# Properties predicted by machine learning for materials that may not exist (not simulated directly)

We ran ML-r²SCAN on a neutral Cu vacancy in ScTi2Cu5 (space group I4/mmm) (Cu-rich) and found that its formation energy is 1.2 eV. We ran ML-r2SCAN+rVV10 on a (110)-oriented LaY₂GeSe₅ surface (space group Cmc2₁) and found that its surface energy is 0.7 J/m2. When Ti3Sn4OsO16 (space group Pmmm) is calculated with ML-r2SCAN+rVV10, the formation energy is -2.3 eV/atom. When In0.6875Ga0.3125As0.875Sb0.125/InAs on In0.125Al0.875Sb(001) is calculated with ML-HSE06 + SOC (remark: this method failed a lab check), the electron barrier from the first layer into the second is 0.0 eV. We ran ML-RPBE on a (110)-oriented Pt₂FeMg surface (space group Fm3̄m) and found that its adsorption energy of C by RPBE is 2.6 eV. When ZnPdSr (space group Pnma) is calculated with ML-r²SCAN, the phonon-limited resistivity at 300 K is 15 μΩ cm. When amorphous Al–Y–Hf–O (17.1 at.% Al, 11.4 at.% Y, 9.5 at.% Hf and 61.9 at.% O) is calculated with ML-r2SCAN+rVV10 (remark: a learned potential made the glass), the formation energy is -3.6 eV/atom. We ran ML-r²SCAN on a (100)-oriented AlPdMg surface (space group Amm2) and found that its work function is 3.9 eV.